Surrogate-model predictions

According to ML-predicted r²SCAN+rVV10, the tetragonal YB4(100)/orthorhombic Fe3Al2Si4(001) interface has an interfacial work of separation of 2.95 J/m².
According to ML-predicted r²SCAN+rVV10, the hexagonal Er(10-11)/cubic V3Si(100) interface has an interfacial work of separation of 3.42 J/m².
At the ML-predicted r²SCAN+rVV10 level, the cubic RuAl(110)/cubic Na(110) interface shows an interfacial work of separation of 1.45 J/m².
At the ML-predicted r²SCAN+rVV10 level, the cubic LiH(100)/cubic ZnSe(100) interface shows an interfacial work of separation of 0.61 J/m².